Estimates, from a fitted model

For each compound: ML-estimated volume per atom [Å³/atom]; ML-estimated formation enthalpy [eV/atom]; ML-estimated thermal conductivity [W/(cm K)]
CuP2H6N2O12, 10.4 -1.2 0.0207
Ba₃Y₂B₄O₁₂, 13.6 -3.3 0.0242
La₂MgSnSe₆, 26 -1.5 0.0077
Zr₀.₉₇La₀.₀₃, 24 -0.06 0.154
EuNbFeLi₂O₉ (Pbca, no. 61), 12.4 -2.3 0.0206
SnH10N4O17, 10.2 -0.67 0.0126
Na4Fe2Ge4O13, 12.7 -2.0 0.0308
Nd₄O₃N₀.₈P₁.₂, 18.8 -2.8 0.0180
Ag₆PO₅Cl (F-43m, no. 216), 15.4 -0.9 0.0077
Ca₂Si₃Pt, 21 -0.73 0.155
KSeI₄O₃F₉, 18.6 -1.3 0.0065
CuC₁₆O₆N₂, 14.5 -0.06 0.054
LiMnFSeO₅, 11.7 -1.6 0.0246
Cs₄In₉S₉, 30 -0.9 0.0080
Rb₃ScAs₂O₈ (P-3m1, no. 164), 16.3 -2.3 0.0187
Ca₃NbO₅Cl₂, 16.3 -3.1 0.0174
Ba₃BiO (Pm-3m, no. 221), 33 -1.7 0.0418
CuH4Co2(FO2)2, 9.3 -1.4 0.0273
Rb₃Fe₂O₄, 18.8 -1.7 0.0227
Na3K3In2F12, 15.7 -3.0 0.0194
YGe5, 20 -0.30 0.183
K₂GeWO₆, 13.9 -2.2 0.0300
CdSb2H2F14, 13.8 -2.2 0.0133
ErSbSi₄H₈O₁₅, 11.2 -2.2 0.0155